Properties predicted by machine learning for materials that may not exist:

Compound & Space group & System & Functional & Migration energy barrier [eV] \\
\hline
CaSrTi2O6 & I4mm & O migration by the vacancy mechanism, charge: -2, path: the easiest & ML-r²SCAN on a learned potential's paths & 0.48 \\
ZrSi & Pnma & silicon vacancy hopping, path: the easiest & ML-r²SCAN on a learned potential's paths & 0.93 \\
Y$_3$HfSb$_5$ & P6$_3$/mcm & hafnium diffusing interstitially, path: the easiest & ML-r²SCAN+rVV10 on a learned potential's paths & 0.97 \\
CaCo & P-6m2 & Co migration by the vacancy mechanism, path: the easiest & ML-r²SCAN on a learned potential's paths & 1.06 \\
InAl$_{31}$N$_{32}$ & P$\bar{4}$3m & nitrogen vacancy hopping, ion charge: -3, path: the easiest & ML-HSE06 on a learned potential's paths & 3.17 \\
Ca3SnO & Pm-3m & O migration by the interstitial mechanism, charge: -2, path: the easiest & ML-r²SCAN on a learned potential's paths & 0.59 \\
Mn5Cu6 & C2/m & Cu migration by the vacancy mechanism, path: the easiest & ML-r²SCAN+rVV10 on a learned potential's paths & 0.84 \\
GdBaS3 & Pnma & S migration by the vacancy mechanism, path: the easiest & ML-r²SCAN+U on a learned potential's paths & 0.66 \\
FrThSe$_2$F & P2$_1$/m & fluorine diffusing interstitially, ion charge: -1, path: the easiest & ML-r²SCAN+rVV10 on a learned potential's paths & 0.52 \\
AgC$_4$O$_2$Br$_2$ & P2$_1$/c & oxygen vacancy hopping, ion charge: -2, path: the easiest & ML-r²SCAN on a learned potential's paths & 0.79 \\
Mo$_3$B$_4$ & Immm & boron vacancy hopping, path: the easiest & ML-r²SCAN on a learned potential's paths & 1.21 \\
Cu$_2$CoSnS$_4$ & I$\bar{4}$2m & copper diffusing interstitially, ion charge: 1, path: the easiest & ML-HSE06 on a learned potential's paths & 0.20 \\
SiC & F-43m & C migration by the interstitial mechanism, path: the easiest & ML-r²SCAN on a learned potential's paths & 1.37 \\
Al$_3$RhS$_6$ & R3 & sulfur vacancy hopping, ion charge: -2, path: the easiest & ML-HSE06 on a learned potential's paths & 1.56 \\
BiSbO2S & P-1 & Sb migration by the vacancy mechanism, charge: 2, path: the easiest & ML-HSE06 on a learned potential's paths & 1.38 \\
Ac$_2$S$_3$ & R$\bar{3}$m & sulfur vacancy hopping, ion charge: -2, path: the easiest & ML-r²SCAN+rVV10 on a learned potential's paths & 0.89 \\